Task: estimate the ML-DFT (r2SCAN) result for monoclinic Al<sub>4</sub>Au<sub>2</sub>Rh<sub>4</sub>Zn (C2/m).
Answer: cohesion energy calculated with SO coupling 4.7 eV atom⁻¹

Q: What does ML-DFT (r2SCAN) give for monoclinic CsO<sub>8</sub>PSb<sub>2</sub> (C2/c)?
A: The cohesion energy calculated with SO coupling is 4.6 eV atom⁻¹.

Q: What does ML-DFT (r2SCAN) give for orthorhombic Ba<sub>2</sub>Ir<sub>4</sub>Sn<sub>5</sub> (Cmcm)?
A: The cohesion energy calculated with SO coupling is 4.6 eV atom⁻¹.

Task: estimate the ML-DFT (r2SCAN) result for CsAsBr2F4 (P4_2/mcm).
Answer: cohesion energy calculated with SO coupling 3.1 eV atom⁻¹

Task: estimate the ML-DFT (r2SCAN) result for rhombohedral AlCu<sub>4</sub>Ir<sub>3</sub> (R-3m).
Answer: cohesion energy calculated with SO coupling 4.9 eV atom⁻¹

Q: What does ML-DFT (r2SCAN) give for LaAu2Sn4 (P42/mnm)?
A: The cohesion energy calculated with SO coupling is 3.7 eV atom⁻¹.

Q: What does ML-r2SCAN+rVV10 give for tetragonal BaBeCaSb<sub>2</sub> (I422)?
A: The cohesion energy calculated with SO coupling is 3.6 eV atom⁻¹.

Task: estimate the ML-DFT (r2SCAN) result for Cs2Na3IO6 (C2/m).
Answer: cohesion energy calculated with SO coupling 3.2 eV atom⁻¹

Q: What does ML-DFT (r2SCAN) give for tetragonal GaMoNb<sub>14</sub> (P4/mmm)?
A: The cohesion energy calculated with SO coupling is 6.1 eV atom⁻¹.

Task: estimate the ML-DFT (r2SCAN) result for cubic Te<sub>2</sub>Yb (Fd-3m).
Answer: cohesion energy calculated with SO coupling 3.3 eV atom⁻¹

Q: What does ML-DFT (r2SCAN) give for monoclinic Ir<sub>3</sub>PdSn<sub>4</sub> (P2/m)?
A: The cohesion energy calculated with SO coupling is 4.7 eV atom⁻¹.

Task: estimate the ML-DFT (r2SCAN) result for SrTaF7 (P21/m).
Answer: cohesion energy calculated with SO coupling 5.6 eV atom⁻¹

Q: What does ML-DFT (r2SCAN) give for cubic Al<sub>3</sub>W (Pm-3m)?
A: The cohesion energy calculated with SO coupling is 4.6 eV atom⁻¹.

Task: estimate the ML-r2SCAN+rVV10 result for monoclinic Co<sub>2</sub>Te<sub>3</sub>Ti (P2<sub>1</sub>/m).
Answer: cohesion energy calculated with SO coupling 4.0 eV atom⁻¹

Task: estimate the ML-DFT (r2SCAN) result for MgZn4Al (F-43m).
Answer: cohesion energy calculated with SO coupling 1.9 eV atom⁻¹

Task: estimate the ML-DFT (r2SCAN) result for triclinic Au<sub>5</sub>Nb<sub>5</sub>PdW<sub>2</sub>Zn<sub>4</sub> (P1).
Answer: cohesion energy calculated with SO coupling 4.6 eV atom⁻¹

Task: estimate the ML-r2SCAN+rVV10 result for trigonal NiSeTe (P3m1).
Answer: cohesion energy calculated with SO coupling 3.5 eV atom⁻¹

Q: What does ML-r2SCAN+rVV10 give for tetragonal GaLa<sub>2</sub>Te (P4/mmm)?
A: The cohesion energy calculated with SO coupling is 4.6 eV atom⁻¹.

Task: estimate the ML-DFT (r2SCAN) result for BaPt2GeSb (P21/m).
Answer: cohesion energy calculated with SO coupling 4.6 eV atom⁻¹

Q: What does ML-r2SCAN+rVV10 give for MnScIn2Te5 (Cmc2_1)?
A: The cohesion energy calculated with SO coupling is 3.3 eV atom⁻¹.

Q: What does ML-DFT (r2SCAN) give for tetragonal CoIr<sub>4</sub>Ni<sub>5</sub> (P4/mmm)?
A: The cohesion energy calculated with SO coupling is 5.3 eV atom⁻¹.

Task: estimate the ML-DFT (r2SCAN) result for tetragonal Ag<sub>5</sub>Hg<sub>3</sub>PtSc<sub>16</sub>Zr<sub>15</sub> (P4/mmm).
Answer: cohesion energy calculated with SO coupling 4.4 eV atom⁻¹

Q: What does ML-r2SCAN+rVV10 give for monoclinic Ca<sub>3</sub>GeSe<sub>6</sub>Sr<sub>2</sub> (C2/m)?
A: The cohesion energy calculated with SO coupling is 4.5 eV atom⁻¹.

Q: What does ML-DFT (r2SCAN) give for monoclinic Ge<sub>4</sub>LaPt<sub>3</sub>Se<sub>9</sub>Sr<sub>3</sub> (C2/m)?
A: The cohesion energy calculated with SO coupling is 4.2 eV atom⁻¹.